AuSn/GaN(10-10) stack by ML-r²SCAN => energy per unit interface area 1.34 J/m^2
Y2In on GaN(0001) by ML-r²SCAN => energy per unit interface area -0.30 J/m^2
Hf5Sn3/β-Ga2O3(-201) stack by ML-r²SCAN => energy per unit interface area -3.33 J/m^2
Hf5Si3/ZnSe(110) stack by ML-r²SCAN => energy per unit interface area 0.38 J/m^2
La3In on H-terminated diamond(001) by ML-r²SCAN => energy per unit interface area 0.93 J/m^2
Nb3Sb/SiGe(110) stack by ML-r²SCAN => energy per unit interface area 0.70 J/m^2
TaNi2Ga/SiGe(100) stack by ML-r²SCAN => energy per unit interface area 0.64 J/m^2
Y2Au/4H-SiC(000-1) stack by ML-r²SCAN => energy per unit interface area 1.27 J/m^2